# Neural-network predictions for possibly hypothetical materials

Compound, Symmetry, Case, Method, Remark, ε(0/-) − Ev [eV]
Cs2Ge2Se5, C2/c, Ge_Se center, ML-r2SCAN+rVV10 with HSE06 band edges, further charges may be stable, 1.77
C16H13N3O2, P-1, V_O center, ML-DD-RSH-CAM, further charges may be stable, 3.68
KGaO2, Pbca, Nd on K's site, ML-DD-RSH-CAM, further charges may be stable; 4f levels left out, 6.69
MgB2C2, Cmce, Li on Mg's site, ML-r2SCAN with HSE06 band edges, further charges may be stable, 0.04
SrLaAsSe, R3m, C on As's site, ML-r2SCAN+rVV10 with HSE06 band edges, further charges may be stable, 0.61
BaAgAsO4, Cmcm, Ag_Ba center, ML-r2SCAN with HSE06 band edges, further charges may be stable, 1.28
Al2TiO5, Cmcm, Au_Al center, ML-HSE, further charges may be stable, 2.79
ordered Sc0.25Al0.75N, Amm2, N_Al center, ML-r2SCAN with HSE06 band edges, further charges may be stable, 2.62